Surrogate-model predictions

When orthorhombic RuAs2(010) deposited on rhombohedral NaRhO2(0001) is calculated with ML-r2SCAN+rVV10, the work of separation is 0.9 J/m².

When a Sb(0001)/B-terminated MgB2(0001) stack is calculated with ML-r2SCAN+rVV10 (remark: this method has passed no lab check, and failed one on pairs that react), the work of separation is 1.4 J/m².

When a Ti(0001)/Mo-terminated MoB2(0001) stack is calculated with ML-r2SCAN+rVV10 (remark: this method has passed no lab check, and failed one on pairs that react), the work of separation is 4.8 J/m².

We ran ML-r2SCAN+rVV10 on cubic V3Ge(100) deposited on rhombohedral Ni3Se2(10-11) and found that its work of separation is 2.7 J/m².

When fcc Th(111) deposited on cubic ScPt(111) is calculated with ML-r2SCAN+rVV10, the work of separation is 3 J/m².

We ran ML-r2SCAN+rVV10 on hexagonal Ho(0001) deposited on tetragonal NbAs(001) and found that its work of separation is 3.8 J/m².

We ran ML-r2SCAN+rVV10 on P-3m1 ZrTe2(0001) on I-43d Y2C3(110) and found that its work of separation is 1.5 J/m².

We ran ML-r2SCAN+rVV10 on cubic MgAg(110) deposited on D03 LaMg3(111) and found that its work of separation is 1.8 J/m².